Estimated by a model fitted to DFT

Calculations on Pnnm Pd2B(010) deposited on Pm-3m Ti3AlC(100) with estimated r2SCAN+rVV10 yield an interfacial work of separation of 3.2 J/m^2.

Calculations on Pnma HfSi(001) deposited on Pm-3m ScPt3(100) with estimated r2SCAN+rVV10 yield an interfacial work of separation of 4 J/m^2.

Calculations on Fm-3m PbS(110) deposited on I-42d MgGeP2(001) with estimated r2SCAN+rVV10 yield an interfacial work of separation of 0.6 J/m^2.

With estimated r2SCAN+rVV10, we obtain for R-3m BaSiF6(10-10) deposited on Fm-3m KCl(100) an interfacial work of separation of 0.2 J/m^2.

Calculations on Im-3m Nb(110) on Fm-3m ThP(100) with estimated r2SCAN+rVV10 yield an interfacial work of separation of 2.6 J/m^2.

With estimated r2SCAN+rVV10, we obtain for Im-3m Li(100) on Fd-3m MgAl2O4(100) (remark: this method failed a lab check: work of separation) an interfacial work of separation of 1.9 J/m^2.

With estimated r2SCAN+rVV10, we obtain for C2/c Cu6Sn5(100) deposited on P4/mmm TiAl(001) an interfacial work of separation of 3.5 J/m^2.

With estimated r2SCAN+rVV10, we obtain for Pm-3m YZn(100) deposited on Fd-3m YIr2(111) an interfacial work of separation of 3.6 J/m^2.